Machine-learning estimates, not calculations

ZnSiO₃(110) with a TbHg(100) overlayer; ML-r²SCAN+rVV10 (remark: this method failed a lab check: work of separation); W_sep: 2.4 J/m^2
P4/nmm Bi2OS2(001) on I4/mmm La2O2Te(102); ML-r²SCAN+rVV10; W_sep: 0.6 J/m^2
TiRu(110) with a MoP₂(010) overlayer; ML-r²SCAN+rVV10; W_sep: 3.3 J/m^2
Ba₃SiO₅(001) with a K₂SnCl₆(100) overlayer; ML-r²SCAN+rVV10; W_sep: 0.7 J/m^2